Machine-learning estimates, not calculations

## SrTiO3 (space group I4/mcm), migration of interstitial Ni, tetragonal, charge +3
ML-predicted r2SCAN results
diffusion barrier: 1.96 eV